Approximate values from a learned model for materials that may not exist (not first-principles results):

Crystal; Symmetry; Functional; Estimated blueshift of the absorption onset from the bandgap [eV]
Sr6Co3TePd9O30; C2/m; ML-r²SCAN+U shifted to the HSE06 gap; 0.119